Surrogate-model predictions for real and hypothetical materials (not first-principles results)

Task: estimate the ML-r2SCAN with HSE06 band edges result for Sn on In's site in Sr2In2O5 [C2/m] (remark: further charges may be stable).
Answer: (+1/0) level relative to the valence band maximum 3.0 eV

Q: What does ML-HSE06 give for a substitutional yttrium impurity at the iron site (YFe) in AsFeS3 [P21/m] (remark: further charges may be stable)?
A: The (+1/0) level relative to the valence band maximum is 0.4 eV.